Estimates for ideal, clean interfaces

Calculations on CaCN$_2$(01$\bar{1}$2) on a ZnSe$_2$(110) substrate with surrogate r2SCAN+rVV10 yield a work of separation per unit area of 0.47 J/m². Calculations on V(110) on OsB2(210) (ruthenium diboride structure) with surrogate r2SCAN+rVV10 (remark: this method has passed no lab check, and failed one on pairs that react) yield an interface separation energy of 5.22 J/m². With surrogate r2SCAN+rVV10, we obtain for DyH$_2$(111) on a LuMg(100) substrate a work of separation per unit area of 1.52 J/m². With surrogate r2SCAN+rVV10, we obtain for KCl(100) on a ZnSnSb$_2$(100) substrate a work of separation per unit area of 0.16 J/m². With surrogate r2SCAN+rVV10, we obtain for a film of CuAu(101) on PtSi(011) (MnP type) (remark: this method has passed no lab check, and failed one on pairs that react) an interface separation energy of 2.35 J/m². Calculations on R-3c Ti2O3(0001) on Fm-3m Ni(110) with surrogate r2SCAN+rVV10 yield a work of separation per unit area of 2.5 J/m². With surrogate r2SCAN+rVV10, we obtain for Pm-3m FeCo(110) on Pm-3m RbGeI3(110) (remark: this method failed a lab check: work of separation) a work of separation per unit area of 1.53 J/m². With surrogate r2SCAN+rVV10, we obtain for SrCuAs(10$\bar{1}$0) on a SrSe(100) substrate a work of separation per unit area of 0.73 J/m². With surrogate r2SCAN+rVV10, we obtain for ScPd$_3$(110) on a SrHg(110) substrate a work of separation per unit area of 2.88 J/m². Calculations on Nb$_3$Se$_4$(11$\bar{2}$0) on a PdSi(101) substrate with surrogate r2SCAN+rVV10 yield a work of separation per unit area of 0.96 J/m². Calculations on Nb$_6$C$_5$(021) on a HoS(100) substrate with surrogate r2SCAN+rVV10 yield a work of separation per unit area of 1.93 J/m². With surrogate r2SCAN+rVV10, we obtain for NdSe$_2$(100) on a BiOF(001) substrate a work of separation per unit area of 0.63 J/m². Calculations on TaO$_2$(110) on a Ba$_2$ZnAs$_2$(010) substrate with surrogate r2SCAN+rVV10 (remark: this method failed a lab check: work of separation) yield a work of separation per unit area of 0.91 J/m². With surrogate r2SCAN+rVV10, we obtain for HfMo$_2$(110) on a Ba$_2$TiO$_4$(10$\bar{1}$) substrate (remark: this method failed a lab check: work of separation) a work of separation per unit area of 2.04 J/m². With surrogate r2SCAN+rVV10, we obtain for orthorhombic CsPbBr$_3$(010) on a cubic BN(100) substrate a work of separation per unit area of 0.49 J/m². Calculations on a film of In(101) on LiTaO$_3$(11$\bar{2}$0) (lithium niobate type) with surrogate r2SCAN+rVV10 (remark: this method failed a lab check: a work of adhesion's change between two substrates) yield an interface separation energy of 0.58 J/m².